A fitted model's guesses for real and hypothetical materials (not calculations).

Calculations on As2 Cr1 Pd1 [Pmc2₁] with ML-DFT-r2SCAN yield a resistivity scaling figure of merit ρλ for the best axis of 20.9 ×10⁻¹⁶ Ω m².